Rough figures, taken from calculations and perturbed at random

[approximate HSE06 hybrid DFT] monoclinic HfO2 (P21/c), Ti on Hf's site next to a vacancy of O: transition level ε(+2/+1) measured from the VBM = 3.22 eV